# Output of a DFT surrogate for materials that may not exist (not simulated directly)

* Sr6Ti4Zn2Ir2Pb (space group Pmmn): ML-r2SCAN plasma frequency 1.68 eV
* MgAl2Po4 (space group I-4), Be on Al's site, in the growth that favours it most: ML-r²SCAN+rVV10 with HSE06 band edges (remark: further charges may be stable) defect formation energy with E_F halfway between the VBM and CBM 0.29 eV
* Pt2Si(101) [I4/mmm]/Ag2MgGeSe4(110) [Pmn21]: ML-r²SCAN+rVV10 with HSE06 band edges (remark: this method failed a lab check) Schottky barrier height for electrons 0.57 eV
* In0.9375Ga0.0625As/In0.8125Ga0.1875As0.75P0.25 on InP(110): ML-HSE06 with spin–orbit coupling (remark: this method failed a lab check) barrier height for electrons going from In0.9375Ga0.0625As to In0.8125Ga0.1875As0.75P0.25 0.12 eV
* Fe4InY5S12 (space group P1): ML-HSE06 predicted energy gap 1.65 eV
* Ba2MgRh4Sn3 (space group Cmmm): ML-r2SCAN predicted energy gap 0.00 eV
* NaGdSiS4 (space group P21), sulfur-on-silicon antisite defect (S_Si): ML-HSE06 (remark: further charges may be stable) acceptor level (0/-1) above E_v 2.01 eV
* SrMg2Ir2 (space group I4/mmm): ML-r2SCAN predicted energy gap 0.00 eV